Li3ScGe2WO10 (P2_1/c, No. 14) was studied in ML-TASK, where its predicted Eg equals 4.26 eV.
potassium magnesium aluminum hydride (KMgAlH6) (P321, No. 150) was studied in ML-r2SCANh, where its predicted Eg equals 4.29 eV.
sodium terbium sulfide (NaTbS2) (R-3m, No. 166) was studied in ML-r²SCAN (remark: 4f levels left out), where its predicted Eg equals 2.62 eV.
ScIn3Se6 (R3) was studied in ML-r²SCAN, where its predicted Eg equals 0.99 eV.
Within ML-r²SCAN, yttrium gallium aluminum oxide (Y11Ga20AlO48) (C2, No. 5) is found to have a predicted Eg of 3.95 eV.
Within ML-r²SCAN, CaIn3Bi2 intermetallic (C2/c, No. 15) is found to have a predicted Eg of 0.00 eV.
Zn3Ni15Ru2Pt2 intermetallic (Cmme, No. 67) was studied in ML-GGA-PBEsol, where its predicted Eg equals 0.00 eV.
Within ML-r2SCAN+rVV10, Ba2Ti2ZnCN6 (P2_1, No. 4) is found to have a predicted Eg of 2.21 eV.
Within ML-r2SCAN+rVV10, C22H32CoN2O10 (P1, No. 1) is found to have a predicted Eg of 1.78 eV.
Within ML-r2SCAN+rVV10, ordered In0.2Ga0.8As (C222_1, No. 20) is found to have a predicted Eg of 0.71 eV.
Mg18Ni8ZnGaSb8Te12 (Pm, No. 6) was studied in ML-r2SCAN+rVV10, where its predicted Eg equals 0.00 eV.
Within ML-GGA-PBEsol, Fe4Ga3 intermetallic (I4/mmm, No. 139) is found to have a predicted Eg of 0.00 eV.